# A fitted model's guesses for materials that may not exist

At the ML-r2SCAN+rVV10 level, V3B2(100) (P4/mbm)/Ta2C(01-11) (P-3m1) (remark: this method failed a lab check) shows a work of separation per unit area of 4.9 J m⁻².

According to ML-r2SCAN+rVV10, PbF2(110) (Fm-3m)/SnO2(100) (P4_2/mnm) (remark: this method failed a lab check) has a work of separation per unit area of 0.9 J m⁻².

At the ML-r2SCAN+rVV10 level, HfPdSn(110) (F-43m)/TlBiS2(0001) (R-3m) (remark: this method failed a lab check) shows a work of separation per unit area of 1.2 J m⁻².

According to ML-r2SCAN+rVV10, I-42d CdSnP2(100) on Pnma Bi2S3(100) (remark: this method failed a lab check) has a work of separation per unit area of 0.4 J m⁻².

At the ML-r2SCAN+rVV10 level, CrSb(10-11) (P6_3/mmc)/Ta2C(01-11) (P-3m1) (remark: this method failed a lab check) shows a work of separation per unit area of 2.9 J m⁻².

According to ML-r2SCAN+rVV10, ScSe(100) (Fm-3m)/BaZnOS(010) (Cmcm) (remark: this method failed a lab check) has a work of separation per unit area of 0.5 J m⁻².

According to ML-r2SCAN+rVV10, Ta2AlC(0001) (P6_3/mmc)/YScO3(100) (Pnma) (remark: this method failed a lab check) has a work of separation per unit area of 2.3 J m⁻².

At the ML-r2SCAN+rVV10 level, Fm-3m AgCl(100) on P42/mnm RuO2(110) (remark: this method failed a lab check) shows a work of separation per unit area of 0.9 J m⁻².

At the ML-r2SCAN+rVV10 level, I4/mmm TiAl3(001) on P4/mbm V3B2(100) (remark: this method failed a lab check) shows a work of separation per unit area of 4.6 J m⁻².

According to ML-r2SCAN+rVV10, NiS(02-21) (R3m)/TiC(100) (Fm-3m) (remark: this method failed a lab check) has a work of separation per unit area of 1.5 J m⁻².

At the ML-r2SCAN+rVV10 level, MoS2(0001) (P6_3/mmc)/AuBr(001) (P4_2/ncm) (remark: this method failed a lab check) shows a work of separation per unit area of 0.2 J m⁻².

At the ML-r2SCAN+rVV10 level, P-1 Bi4O7(010) on Pnma Sr3SiO(010) (remark: this method failed a lab check) shows a work of separation per unit area of 1.9 J m⁻².

At the ML-r2SCAN+rVV10 level, Cmcm NiB(110) on Fm-3m TiN(100) (remark: this method failed a lab check) shows a work of separation per unit area of 2.2 J m⁻².

According to ML-r2SCAN+rVV10, Pna21 LiB3O5(100) on Fd-3m Si(100), fit 4 (remark: this method failed a lab check) has a work of separation per unit area of 0.8 J m⁻².

According to ML-r2SCAN+rVV10, HfW2(111) (Fd-3m)/Cd(0001) (P6_3/mmc) (remark: this method failed a lab check) has a work of separation per unit area of 3.2 J m⁻².

According to ML-r2SCAN+rVV10, Zr2InN(0001) (P6_3/mmc)/GeSe(001) (Pnma) (remark: this method failed a lab check) has a work of separation per unit area of 3.0 J m⁻².

According to ML-r2SCAN+rVV10, SrY2O4(100) (Pnma)/YAg(110) (Pm-3m), coincidence cell 3 (remark: this method failed a lab check) has a work of separation per unit area of 1.4 J m⁻².

According to ML-r2SCAN+rVV10, GeO2(10-11) (P3_121)/Sc2S3(001) (Fddd) (remark: this method failed a lab check) has a work of separation per unit area of 1.4 J m⁻².

According to ML-r2SCAN+rVV10, Fm-3m BaS(100) on I41/amd ZrSiO4(110) (remark: this method failed a lab check) has a work of separation per unit area of 0.5 J m⁻².

According to ML-r2SCAN+rVV10, SrCl2(111) (Fm-3m)/CsHgF3(100) (Pm-3m) (remark: this method failed a lab check) has a work of separation per unit area of 0.7 J m⁻².

According to ML-r2SCAN+rVV10, Li3N(10-10) (P6/mmm)/NbB2(10-11) (P6/mmm) (remark: this method failed a lab check) has a work of separation per unit area of 1.6 J m⁻².

At the ML-r2SCAN+rVV10 level, YB4(100) (P4/mbm)/ScAuSn(110) (F-43m) (remark: this method failed a lab check) shows a work of separation per unit area of 2.5 J m⁻².

At the ML-r2SCAN+rVV10 level, ZrS3(001) (P2_1/m)/SnO2(100) (P4_2/mnm) (remark: this method failed a lab check) shows a work of separation per unit area of 0.3 J m⁻².

At the ML-r2SCAN+rVV10 level, Pm-3m CoGa(110) on Fm-3m Cu(100), fit 4 (remark: this method failed a lab check) shows a work of separation per unit area of 3.2 J m⁻².